* Zr2Mg3In3 (space group Pmmm): ML-r²SCAN predicted bandgap 0.00 eV
* tetragonal BHf3N5 (space group No. 130): ML-TASK predicted bandgap 2.08 eV